{"compound": "InO₆Sc₃", "space_group": "R-3", "method": "ML-r2SCAN meta-GGA", "E_coh (SOC) [eV per atom]": 6.45}
{"compound": "Pb(SeCN)O", "space_group": "P2/c", "method": "ML-r2SCAN meta-GGA", "E_coh (SOC) [eV per atom]": 4.33}